Values estimated by a neural network for real and hypothetical materials (not calculations):

Calculations on Zn2YGaO5 (Imma, #74) with ML-r2SCAN yield an average speed of sound of 3.65 km s⁻¹.
With ML-r2SCAN+rVV10, we obtain for YbHg3Se3S2 (P2_1/m, #11) a second-order elastic constant C11 of 63 GPa.
Calculations on YRu2Ge2B (P4/mmm, #123) with ML-r2SCAN yield a R(550 nm) of 41.3 %.
With ML-r2SCAN+U, we obtain for LaYGd2Cu2TiO10 (P2_1, #4) an energetic preference for ferromagnetism over the lowest-lying alternative ordering of -76 meV per magnetic atom.
Calculations on Ba2(NbO)3(PF6)F12 (R32, #155) with ML-HSE06 yield a predicted direct gap E_g^dir of 6.09 eV.
With ML-r2SCAN, we obtain for Y6Ag5As (Immm, #71) a lowest plasma frequency ω_p of 2.56 eV.
With ML-r2SCAN, we obtain for Ru5RhMg6 (Cmmm) a reflectance at the dip minimum of 44.2 %.
Calculations on Ce2Zn2Ni6Ir3 (R-3m, #166) with ML-r2SCAN yield a ρ_0 × λ of 23.0 ×10⁻¹⁶ Ω m².